Machine-learning estimates, not calculations

| crystal | case | functional | remark | result |
|---|---|---|---|---|
| 4H-SiC | P on C's site next to S on Si's site | estimated HSE06 | shallow levels aren't counted | location of ε(+1/0) above the valence band edge 3.05 eV |
| monoclinic HfO2 | Ag on Hf's site next to a vacancy of Hf | ML-estimated HSE06 | shallow levels aren't counted | -2/-3 transition level relative to the CBM (downward) 3.57 eV |